Machine-learning estimates, not calculations

monoclinic zirconium dioxide, Cr$_{\mathrm{i}}$ diffusion, q=+6 by ML-DFT-HSE06 -> migration barrier 2.03 eV
theta-Al2O3 (C2/m), C on O's site next to Cu on Al's site by estimated DFT-HSE06 (remark: shallow levels aren't counted) -> transition level ε(+/2+) measured from the VBM 2.45 eV
germanium-I, substitutional Ca paired with a Cu interstitial defect by ML-DFT-HSE06 -> pair binding energy for (Ca$_{\mathrm{Ge}}$–Cu$_{\mathrm{i}}$)$^{+}$ from Ca$_{\mathrm{Ge}}^{0}$ + Cu$_{\mathrm{i}}^{+}$ (energy released on pairing) 0.64 eV
m-hafnia, Ba-on-Hf substitution paired with a La-on-Hf substitution by ML-estimated DFT-HSE06 (remark: shallow levels aren't counted) -> transition level ε(0/+) measured from the VBM 0.48 eV
zincblende aluminum arsenide, Hf-on-Al substitution paired with a Ta-on-Al substitution by estimated DFT-HSE06 -> pair binding energy for (Hf$_{\mathrm{Al}}$–Ta$_{\mathrm{Al}}$)$^{2+}$ from Hf$_{\mathrm{Al}}^{+}$ + Ta$_{\mathrm{Al}}^{+}$ (energy released on pairing) -0.19 eV
h-boron nitride (No. 194), B-on-N antisite paired with a Mn-on-B substitution by estimated DFT-HSE06 -> pair binding energy for (B$_{\mathrm{N}}$–Mn$_{\mathrm{B}}$)$^{-}$ from B$_{\mathrm{N}}^{0}$ + Mn$_{\mathrm{B}}^{-}$ (energy released on pairing) 2.16 eV
α-quartz GeO2 (P3121), I on O's site next to Ti on Ge's site by ML-DFT-HSE06 -> pair binding energy for (I$_{\mathrm{O}}$–Ti$_{\mathrm{Ge}}$)$^{0}$ from I$_{\mathrm{O}}^{0}$ + Ti$_{\mathrm{Ge}}^{0}$ (energy released on pairing) 0.49 eV
CuAu-type As$_2$GaIn, Lu-on-Ga substitution paired with a Mo-on-Ga substitution, ordered alloy by estimated DFT-HSE06 (remark: shallow levels aren't counted) -> transition level ε(0/+) measured down from the CBM 0.14 eV
4H-SiC (P63mc), Na on C's site next to a vacancy of Si by estimated DFT-HSE06 -> pair binding energy for (Na$_{\mathrm{C}}$–Va$_{\mathrm{Si}}$)$^{0}$ from Na$_{\mathrm{C}}^{0}$ + Va$_{\mathrm{Si}}^{0}$ (energy released on pairing) 5.42 eV
ZrSiO4 (I41/amd), Ta migration by the interstitial mechanism, zircon-type, charge +3 by ML-estimated DFT-HSE06 -> migration barrier 0.58 eV
rocksalt zirconium nitride, Pt–vacancy pair moving on the N sublattice by ML-DFT-r2SCAN -> migration barrier 3.71 eV
zinc-blende InP (F-43m), B on In's site next to N on P's site by ML-predicted DFT-HSE06 -> pair binding energy for neutral pair from neutral constituents (energy released on pairing) -0.3 eV